{"formula": "Cu₂CdSnS₄ (001) surface", "sg": "I-42m, No. 121", "xc": "ML-r2SCAN+rVV10", "IP [eV]": 5.16}
{"formula": "Li2GeN2", "sg": "I-42d", "case": "(101) surface", "xc": "ML-r2SCAN meta-GGA", "IP [eV]": 3.83}
{"formula": "NdYTiO₅ (001) surface", "sg": "P2₁/m, No. 11", "xc": "ML-r2SCAN meta-GGA", "remark": "4f levels left out", "IP [eV]": 5.92}
{"formula": "Rb₃Sc₃HfSe₈ (11-20) surface", "sg": "R-3m, No. 166", "xc": "ML-r2SCAN+rVV10", "IP [eV]": 4.69}